Surrogate-model predictions

Compound  Functional  Remark  Work of separation [J m-2]
Pa (101)/ZrSiO4 (110) junction  surrogate r2SCAN+rVV10  this method failed a lab check: work of separation  1.94
FeAl6 (100)/TaMoN (001) junction  surrogate r2SCAN+rVV10  -  1.67
IrO2 (110)/YPO4 (110) junction  surrogate r2SCAN+rVV10  this method failed a lab check: work of separation  1.2
TeO3 (0001)/Rb2Se (111) junction  surrogate r2SCAN+rVV10  -  0.84
YIr2 (100)/fcc Co (111) junction  surrogate r2SCAN+rVV10  -  3.6
Ta (110)/monoclinic MoO2 (100) junction  surrogate r2SCAN+rVV10  -  3.51
Pm-3m MgAu(110) on I4/mmm Ba2PbO4(110)  surrogate r2SCAN+rVV10  this method failed a lab check: work of separation  2.01
Mo (110)/Cu2ZnGeS4 (001) junction  surrogate r2SCAN+rVV10  this method failed a lab check: work of separation  2.23